Approximate values from a learned model (not simulated directly):

Compound & Space group & Functional & K [GPa] \\
\hline
HfZr7Mn6Ir2 & Cmmm & ML-r2SCAN meta-GGA & 102 \\
Y2Sc4CuSe3S2 & C2/m & ML-r2SCAN meta-GGA & 85 \\
Mg$_2$PtCu$_3$ & P6$_3$/mmc & ML-r2SCAN meta-GGA & 123 \\
BiCr$_2$TaO$_8$ & Cmmm & ML-r2SCAN+U & 210 \\
Cu$_3$Pb & R$\bar{3}$m & ML-r2SCAN meta-GGA & 85 \\
Sc$_2$TaMn$_5$B$_2$ & P4/mbm & ML-r2SCAN meta-GGA & 125 \\
Sr$_{12}$In$_3$SnGe$_{12}$ & Amm2 & ML-r2SCAN meta-GGA & 41 \\
Hf$_3$Cu$_4$Au$_3$ & F$\bar{4}$3m & ML-r2SCAN meta-GGA & 161 \\
Hf3V3Ir8Rh4W6 & P-3 & ML-r2SCAN meta-GGA & 288 \\
TiZr$_{12}$Al$_3$ & Pmmm & ML-r2SCAN meta-GGA & 98 \\
TaNiPt$_2$ & Pmmn & ML-r2SCAN meta-GGA & 270 \\
MoRe$_2$C & P3m1 & ML-r2SCAN meta-GGA & 329 \\